Approximate values: calculated results with some random noise added.

Turning to a Si-for-Ge substitution complexed with a P-for-Ge substitution in hexagonal GeO2, the approximate HSE E_bind (neutral defects, energy released on pairing) amounts to about -0.3 eV.
Checked the approximate HSE E_bind (neutral defects, energy released on pairing) for a C-for-As substitution complexed with a C-for-As substitution in zinc-blende BAs and got about 0.50 eV.
With approximate HSE, the E_bind (neutral defects, energy released on pairing) for a Sn-for-Ge substitution complexed with a Sn-for-Ge substitution in zinc-blende SiGe (an ordered alloy) (remark: Sn_Ge–Sn_Ge(0) can rearrange into a lower defect; Sn_Ge(0) can rearrange into a lower defect) is -0.10 eV.
With approximate HSE, the E_bind (neutral defects, energy released on pairing) for Ca on Ga's site next to Sn on Ga's site in wurtzite GaN (P63mc) is about 3.42 eV.
Evaluating the E_bind (neutral defects, energy released on pairing) for a vacancy of Si next to interstitial Li in α-quartz SiO2 (P3221) (remark: the host may rearrange around v_Si–Li_i(0)) with approximate HSE gives 5.37 eV.
Approximate HSE | an interstitial H atom complexed with a Ga-for-Al substitution in theta-Al2O3 (C2/m) | E_bind (neutral defects, energy released on pairing) | about -0.26 eV
We report the approximate HSE E_bind (neutral defects, energy released on pairing) for B on Mg's site next to N on O's site in MgO (Fm-3m) as 5.30 eV.
In the case of Be on Ga's site next to Zn on Ga's site in β-Ga2O3 (C2/m), the E_bind (neutral defects, energy released on pairing) from approximate HSE is 1.15 eV.
For a missing Ga atom complexed with a Hf-for-Ga substitution in β-Ga2O3 (C2/m) (remark: Hf_Ga–v_Ga can rearrange into a lower defect; v_Ga can rearrange into a lower defect), approximate HSE gives the E_bind (neutral defects, energy released on pairing) as 3.4 eV.
The entry for an interstitial Li atom complexed with a Ge-for-Si substitution in α-quartz SiO2 records the approximate HSE E_bind (neutral defects, energy released on pairing) as 1.7 eV.
Entry for a Si-for-Hf substitution complexed with a Lu-for-Hf substitution in monoclinic HfO2 (P21/c): approximate HSE E_bind (neutral defects, energy released on pairing) = 0.7 eV.
